melt-quenched amorphous Sb<sub>8</sub>P<sub>25</sub>Te<sub>67</sub> (at.%) was studied in an ML model of a learned potential, where its specific mass equals 5.47 g/cm³.